{"formula": "Na₃AlCrCo₄O₁₀", "sg": "P4₁22, no. 91", "case": "at 300 K", "xc": "ML-r²SCAN+U", "isotopically pure lattice thermal conductivity [W/(m K)]": 10.7}